Surrogate-model predictions

tetragonal SrTiO3, S in place of one O atom next to Zr in place of one Ti atom | ML-HSE06 (remark: shallow levels aren't counted) | (+4/+2) level measured from the valence band maximum 1.27 eV
La2O3, Cl_O + V_O complex in the +3 charge state, hexagonal | estimated r2SCAN | activation energy for migration 1.36 eV
bixbyite In2O3, Al_In-Cd_In complex | estimated HSE06 | binding energy (positive if they attract) (between neutral defects) 0.32 eV
SnO [P4/nmm], interstitial Si in charge state +4, tetragonal | ML-predicted r2SCAN | hopping barrier for long-range diffusion 1.53 eV
zinc-blende InP [F-43m], Cu substituting for In beside substitutional C on the P sublattice | ML-predicted HSE06 | binding energy in the neutral charge state 0.35 eV
Hf0.5Zr0.5O2 in hafnia's polar orthorhombic form, with Hf and Zr in alternate (001) planes, interstitial H with substitutional B on the Hf site as its nearest neighbour | surrogate HSE06 (remark: shallow levels aren't counted) | transition level for +2/+1 relative to the VBM 0.73 eV
4H-SiC [P63mc], N in place of one C atom beside Lu at a Si site | ML-estimated HSE06 | equilibrium binding energy at mid-gap 1.53 eV
zinc-blende GaP, Ca on Ga's site next to interstitial H | ML-estimated HSE06 | complex binding energy, Ca_Ga(-1) + H_i(+1) → Ca_Ga–H_i(0) 1 eV
hafnon, HfSiO4, Mg replacing a Si atom next to a H atom at an interstitial site | ML-HSE06 | reaction energy gain for Mg_Si(+1) + H_i(+1) → Mg_Si–H_i(+2) 0.7 eV
silicon, nearest-neighbor pair of a Mn atom at an interstitial site and Zn at a Si site | surrogate HSE06 | binding energy with the Fermi level at the conduction band's bottom 1.32 eV
2H-WSe2, B_W-Fe_W pair | ML-HSE06 (remark: shallow levels aren't counted) | 0/-1 level relative to the VBM 0.29 eV
MgO [Fm-3m], mobile interstitial Na [+1], rock-salt | surrogate HSE06 | migration enthalpy 1.04 eV
monoclinic HfO2, single As atom replacing O as a nearest neighbour of the Re_Hf substitutional defect | ML-HSE06 | binding energy (positive if they attract) (As_O(+2) + Re_Hf(+2) → As_O–Re_Hf(+4)) 0.11 eV
monoclinic ZrO2, Ti_Zr substitutional defect adjacent to the C-on-Zr substitution | ML-HSE06 | energy gain upon C_Zr(-4) + Ti_Zr(-1) → C_Zr–Ti_Zr(-5) -0.21 eV
wurtzite AlN, molybdenum on the aluminum site paired with substitutional zinc on the aluminum sublattice | estimated HSE06 (remark: shallow levels aren't counted) | ε(+1/0) − E_V 2.42 eV
zinc-blende ZnS [F-43m], substitutional Na on the Zn sublattice beside a La atom occupying a Zn site | ML-estimated HSE06 | energy released by the reaction La_Zn(+1) + Na_Zn(-1) → La_Zn–Na_Zn(0) 0.39 eV